Estimates for ideal, clean interfaces

Q: What does estimated r²SCAN+rVV10 give for the Y₅Ge₃(10-10)/zinc-blende BN(110) interface (remark: this method failed a lab check: work of separation)?
A: The work of separation is 1.8 J/m².

Task: estimate the estimated r²SCAN+rVV10 result for the YB₁₂(111)/La₂GeI₂(0001) interface (remark: this method failed a lab check: work of separation).
Answer: work of separation 0.3 J/m²

Q: What does estimated r²SCAN+rVV10 give for the BaSnO₃(100)/AlGaN₂(100) [wurtzite (11-20)] interface?
A: The work of separation is 2.2 J/m².

Task: estimate the estimated r²SCAN+rVV10 result for P3121 IrGe4(10-11) on P4/mmm NbRu(101).
Answer: work of separation 3.4 J/m²

Task: estimate the estimated r²SCAN+rVV10 result for Fm-3m Pt(110) on Fddd Ag2SO4(001) (remark: this method failed a lab check: work of separation).
Answer: work of separation 1.6 J/m²

Q: What does estimated r²SCAN+rVV10 give for the body-centered cubic W(100)/Tm(10-10) interface?
A: The work of separation is 3.9 J/m².

Q: What does estimated r²SCAN+rVV10 give for the Ag(100)/Hf₂S(0001) interface?
A: The work of separation is 3.3 J/m².

Q: What does estimated r²SCAN+rVV10 give for the Ni₂Si(100)/NbTe₂(10-1) interface?
A: The work of separation is 1.7 J/m².

Q: What does estimated r²SCAN+rVV10 give for the TiAlN₂(001) [rock salt (100)]/SrZn₂P₂(0001) interface (remark: this method failed a lab check: work of separation)?
A: The work of separation is 1.3 J/m².

Q: What does estimated r²SCAN+rVV10 give for the CuGaSe₂(101)/YTaO₄(010) interface?
A: The work of separation is 0.4 J/m².

Q: What does estimated r²SCAN+rVV10 give for the Cu(110)/ScPd₃(110) interface?
A: The work of separation is 3.4 J/m².

Q: What does estimated r²SCAN+rVV10 give for the ScGe(001)/PdCoO₂(0001) interface?
A: The work of separation is 4.4 J/m².